{"formula": "tetragonal Mn₂NiPt₉", "sg": "No. 123", "xc": "ML-r2SCAN", "resistivity at 300 K [μΩ cm]": 15}
{"formula": "hexagonal Cu₃Al₂Te", "sg": "No. 194", "xc": "ML-r2SCAN", "resistivity at 300 K [μΩ cm]": 15}
{"formula": "HfMn12Mo3Se24", "sg": "R-3", "xc": "ML-r2SCAN", "resistivity at 300 K [μΩ cm]": 209}
{"formula": "rhombohedral Mg₂Ti₄Ag₃", "sg": "No. 146", "xc": "ML-r2SCAN", "resistivity at 300 K [μΩ cm]": 72}
{"formula": "orthorhombic ScNi₂Ge", "sg": "No. 63", "xc": "ML-r2SCAN", "resistivity at 300 K [μΩ cm]": 23}
{"formula": "tetragonal V₂Pd₉Ga", "sg": "No. 123", "xc": "ML-PBEsol+SOC", "resistivity at 300 K [μΩ cm]": 47}
{"formula": "tetragonal CaAg₂Sn₂", "sg": "No. 139", "xc": "ML-r2SCAN", "resistivity at 300 K [μΩ cm]": 15}
{"formula": "orthorhombic TiNi₂Cu", "sg": "No. 59", "xc": "ML-r2SCAN", "resistivity at 300 K [μΩ cm]": 13}
{"formula": "monoclinic Hf₂Ta₂GaAuC₂", "sg": "No. 6", "xc": "ML-r2SCAN", "resistivity at 300 K [μΩ cm]": 29}
{"formula": "orthorhombic LaNi₂Ir", "sg": "No. 51", "xc": "ML-r2SCAN", "resistivity at 300 K [μΩ cm]": 38}
{"formula": "cubic Th₄C₃N", "sg": "No. 221", "xc": "ML-PBEsol+SOC", "resistivity at 300 K [μΩ cm]": 42}
{"formula": "tetragonal ordered ScSe₀.₈Te₀.₂", "sg": "No. 87", "xc": "ML-r2SCAN", "resistivity at 300 K [μΩ cm]": 66}
{"formula": "orthorhombic CaRhPd₂", "sg": "No. 63", "xc": "ML-r2SCAN", "resistivity at 300 K [μΩ cm]": 29}
{"formula": "Cs4Ba8PRh2", "sg": "C2/m", "xc": "ML-r2SCAN", "resistivity at 300 K [μΩ cm]": 70}
{"formula": "orthorhombic PrNi₂PdGe₂", "sg": "No. 65", "xc": "ML-r2SCAN", "resistivity at 300 K [μΩ cm]": 27}
{"formula": "orthorhombic TaRuB", "sg": "No. 51", "xc": "ML-r2SCAN", "resistivity at 300 K [μΩ cm]": 65}
{"formula": "monoclinic IrV₂O₇", "sg": "No. 15", "xc": "ML-PBEsol", "resistivity at 300 K [μΩ cm]": 78}
{"formula": "rhombohedral InWO", "sg": "No. 166", "xc": "ML-r2SCAN", "resistivity at 300 K [μΩ cm]": 31}
{"formula": "tetragonal YbCoZn₅", "sg": "No. 123", "xc": "ML-r2SCAN", "resistivity at 300 K [μΩ cm]": 22}
{"formula": "tetragonal AlNi₃PRh₂", "sg": "No. 107", "xc": "ML-PBEsol+SOC", "resistivity at 300 K [μΩ cm]": 23}
{"formula": "orthorhombic ordered YGe₀.₂₅Si₀.₇₅", "sg": "No. 25", "xc": "ML-r2SCAN", "resistivity at 300 K [μΩ cm]": 26}
{"formula": "rhombohedral Zn₂Cu₃Ni₈Pd₂", "sg": "No. 166", "xc": "ML-r2SCAN", "resistivity at 300 K [μΩ cm]": 6}
{"formula": "monoclinic HfThSc₄Ga₃CN₈", "sg": "No. 6", "xc": "ML-PBEsol", "resistivity at 300 K [μΩ cm]": 36}
{"formula": "hexagonal BaTi₂", "sg": "No. 191", "xc": "ML-PBEsol", "resistivity at 300 K [μΩ cm]": 120}